Learned estimates of DFT results for real and hypothetical materials.

| crystal | symmetry | system | theory | remark | result |
|---|---|---|---|---|---|
| Cs2ZnSnTe4 | I-42m, tetragonal | (102) face | ML-r2SCAN+rVV10 | - | surface energy γ 0.32 J m-2 |
| GaN/In0.1875Ga0.8125N on Al0.1875Ga0.8125N(0001) | - | - | ML-HSE06+SOC | this method failed a lab check | ΔEv (GaN relative to In0.1875Ga0.8125N) -0.24 eV |
| K3Mn2CoCu3O12 | P-1 | - | ML-r2SCAN+U | - | K0 62 GPa |
| Cu2ZnSnS4 | I-42m | neutral Sn vacancy, Sn-rich | ML-r²SCAN | - | E_form 3.44 eV |
| AlGaN2(10-10)/Zr5Si3 interface | - | - | ML-r2SCAN with HSE06 band edges | this method failed a lab check | Schottky barrier Φn 1.56 eV |
| Ba4NTe2Br | Cmmm, orthorhombic | neutral bromine vacancy (V_Br), Br-rich | ML-r2SCAN+rVV10 | - | E_form 4.25 eV |
| amorphous silicon boron phosphorus oxide (B/(Si+B+P) = 0.3, P/(Si+B+P) = 0.12) | - | - | ML-r2SCAN+rVV10 | a learned potential made the glass | formation energy E_f -2.75 eV/atom |
| Cr2MnFe | F-43m, cubic | (110) face | ML-r²SCAN | - | workfunction 4.63 eV |
| Sr2NdN2 | Immm, orthorhombic | - | ML-r2SCAN+rVV10 | - | K0 56 GPa |
| Al3Sn2F17 | C2/m, monoclinic | - | ML-r²SCAN | - | low-frequency dielectric constant 5.27 |
| InAl2As3 | P3m1 | temperature: 300 | ML-r2SCAN+rVV10 | - | average lattice thermal conductivity κL at 300 K without isotope scattering (Boltzmann transport equation, r2SCAN) 27.2 W/(m·K) |
| rhenium | P6_3/mmc, hexagonal | dilute Si impurity | ML-r²SCAN | - | solution energy E_sol (elemental solute reference) 0.02 eV |
| amorphous Si59Tl22P9B10 oxide | - | - | ML-r2SCAN+rVV10 | a learned potential made the glass | formation energy E_f -2.60 eV/atom |
| Hf2RuPdBi2 | I-42d | interstitial H | ML-HSE | further charges may be stable | (0/+) donor level above the valence band 0.52 eV |
| Y2Ru3Ga4 | Fmmm, orthorhombic | - | ML-r²SCAN | - | plasma energy ħω_p 3.25 eV |
| BSb24O39 | R3, rhombohedral | - | ML-r²SCAN | - | valence-band hole effective mass 12.1 mₑ |
| Be in the Co matrix (T = 600 K) | - | - | ML-r²SCAN | - | Gibbs free energy of grain boundary segregation -0.32 eV |
| amorphous Te-Ga-Ge (13 at.% Ga and 12 at.% Ge, balance Te) | - | - | ML-r2SCAN+D3 | a learned potential made the glass | predicted bandgap energy with band tails omitted 0.94 eV |
| Ni15RhGe4 | P4/mmm, tetragonal | - | ML-r2SCAN, quasi-harmonic to first order | - | r²SCAN orientation-averaged coefficient of linear thermal expansion at 300 K 12.0 ppm/K |
| Al3Sc(111) on TaN-ended Ta2N(11−21) (ε-Fe2N structure) | - | - | ML-r2SCAN+rVV10 | this method failed a lab check | work of interfacial separation per unit area 3.08 J m-2 |
| Ba4Ge3 | P4/mmm, tetragonal | - | ML-r²SCAN | without LO-TO splitting | highest phonon wavenumber at q = 0 (without LO–TO splitting) 202 cm^-1 |
| NbV4Mn5 | P4/mmm, tetragonal | (113) face | ML-r²SCAN | - | surface energy γ 2.28 J m-2 |
| LaTaO4(001) covered by MgGeP2(110), fit 2 | - | - | ML-r2SCAN+rVV10 | this method failed a lab check | interface separation energy 1.15 J m-2 |
| ordered ZnIn0.5Ga4.5 | P6/mmm, hexagonal | - | ML-r²SCAN | - | plasma energy ħω_p 8.36 eV |